Approximate values from a learned model for real and hypothetical materials (not first-principles results)

[ML-DFT-r2SCAN] Ba6AgAu5 (space group Immm): shear modulus = 14.4 GPa
[ML-DFT-r2SCAN] Ba2Pd4InSn (space group #164): shear modulus = 22.1 GPa
[ML-DFT-r2SCAN] Ta6O (space group Fddd): shear modulus = 85 GPa
[ML-DFT-r2SCAN] Pt3TaPd2 (space group #123): shear modulus = 85 GPa
[ML-DFT-r2SCAN] ZnCdGeSb2S6 (space group P21/c): shear modulus = 14.5 GPa
[ML-DFT-r2SCAN] Al2Co4Ni (space group #65): shear modulus = 98 GPa
[ML-DFT-r2SCAN] La2AsP (space group #129): shear modulus = 41.1 GPa
[ML-r2SCAN+rVV10] Rb2Sb4Te5Pb4 (space group P3): shear modulus = 11.1 GPa
[ML-r2SCAN+rVV10] CsRh40Te8 (space group #123): shear modulus = 51 GPa
[ML-r2SCAN+U] SrCr4CuO8 (space group R-3): shear modulus = 72 GPa
[ML-r2SCAN+U] TlCu3Ni3In(P2O7)4 (space group #12): shear modulus = 51 GPa
[ML-DFT-r2SCAN] KPTl (space group Pnma): shear modulus = 10.9 GPa